Estimated by a model fitted to DFT

Q: What does ML-r2SCAN+rVV10 give for CrO2(100)/Ni3B(010)?
A: The work of separation W_sep is 2.5 J/m2.

Task: estimate the ML-r2SCAN+rVV10 result for Ta(110) on BaO-ended BaSnO3(001) (cubic perovskite structure) (remark: this method failed a lab check: a work of adhesion's change between two substrates).
Answer: work of separation W_sep 1.3 J/m2

Q: What does ML-r2SCAN+rVV10 give for Sn(100)/NdGa2(10-12)?
A: The work of separation W_sep is 1.6 J/m2.

Q: What does ML-r2SCAN+rVV10 give for ScGe2(010)/Sr3P4(100) (remark: this method failed a lab check: work of separation)?
A: The work of separation W_sep is 1.4 J/m2.

Task: estimate the ML-r2SCAN+rVV10 result for IrSi(101)/SrCN2(11-20) (remark: this method failed a lab check: work of separation).
Answer: work of separation W_sep 0.8 J/m2

Q: What does ML-r2SCAN+rVV10 give for Fm-3m NdS(100) on R-3m RbTbSe2(10-11) (remark: this method failed a lab check: work of separation)?
A: The work of separation W_sep is 0.6 J/m2.

Q: What does ML-r2SCAN+rVV10 give for BaNbO3(100)/ZnIn2Se4(001) (remark: this method failed a lab check: work of separation)?
A: The work of separation W_sep is 1.6 J/m2.

Q: What does ML-r2SCAN+rVV10 give for PrCd(100)/FeRh(110)?
A: The work of separation W_sep is 2.8 J/m2.

Q: What does ML-r2SCAN+rVV10 give for Pmmn Cu3Al(100) on P3112 V6C5(0001)?
A: The work of separation W_sep is 3.9 J/m2.

Task: estimate the ML-r2SCAN+rVV10 result for YbIn(111)/tetragonal GeO2(101) (remark: this method failed a lab check: work of separation).
Answer: work of separation W_sep 2.1 J/m2

Q: What does ML-r2SCAN+rVV10 give for PdTe(0001)/Mg2Sn(111) (remark: this method failed a lab check: work of separation)?
A: The work of separation W_sep is 2.1 J/m2.

Q: What does ML-r2SCAN+rVV10 give for P63/mmc Ru(0001) on P-3m1 ThCu2P2(10-11) (remark: this method failed a lab check: work of separation)?
A: The work of separation W_sep is 2.9 J/m2.

Task: estimate the ML-r2SCAN+rVV10 result for I41md TaAs(001) on C2/m NbAs2(20-1).
Answer: work of separation W_sep 3.4 J/m2

Task: estimate the ML-r2SCAN+rVV10 result for Pd(100)/Mo(100).
Answer: work of separation W_sep 4.9 J/m2

Q: What does ML-r2SCAN+rVV10 give for Ag2F(10-10)/SrO(100) (remark: this method failed a lab check: work of separation)?
A: The work of separation W_sep is 1.1 J/m2.

Task: estimate the ML-r2SCAN+rVV10 result for Cu2ZnSnS4(100)/GdTaO4(001).
Answer: work of separation W_sep 0.9 J/m2

Q: What does ML-r2SCAN+rVV10 give for KLaS2(10-11)/Ar(111)?
A: The work of separation W_sep is 0.1 J/m2.

Task: estimate the ML-r2SCAN+rVV10 result for hexagonal NbN(10-11)/ThO2(111) (remark: this method failed a lab check: work of separation).
Answer: work of separation W_sep 1.8 J/m2

Q: What does ML-r2SCAN+rVV10 give for Pd(100)/VFeSb(100) (remark: this method failed a lab check: work of separation)?
A: The work of separation W_sep is 3.6 J/m2.

Task: estimate the ML-r2SCAN+rVV10 result for VN(100)/CdCN2(11-20) (remark: this method failed a lab check: work of separation).
Answer: work of separation W_sep 1 J/m2

Q: What does ML-r2SCAN+rVV10 give for Fm-3m Ni(111) on R-3m CaCN2(01-12) (remark: this method failed a lab check: work of separation)?
A: The work of separation W_sep is 0.9 J/m2.

Task: estimate the ML-r2SCAN+rVV10 result for Mo3Si(110)/RuAl(100).
Answer: work of separation W_sep 5.8 J/m2

Task: estimate the ML-r2SCAN+rVV10 result for Au(111)/CaTi2O4(001).
Answer: work of separation W_sep 2 J/m2

Q: What does ML-r2SCAN+rVV10 give for Gd2BiO2(001)/PaAs(100)?
A: The work of separation W_sep is 2.4 J/m2.